Estimates for ideal, clean interfaces

With ML-predicted r2SCAN+rVV10, we obtain for I222 Ag2BaSnSe4(010) on R-3m Sr2NI(0001) a work of separation of 0.64 J m-2. Calculations on hexagonal NbAu2(10-10) with a cubic NdSe(100) overlayer with ML-predicted r2SCAN+rVV10 yield a work of separation of 2.39 J m-2. Calculations on cubic TbHg(111) with a B32 LiGa(100) overlayer with ML-predicted r2SCAN+rVV10 yield a work of separation of 1.94 J m-2. With ML-predicted r2SCAN+rVV10, we obtain for bct In(110) with a tetragonal Nb4N5(001) overlayer a work of separation of 0.99 J m-2.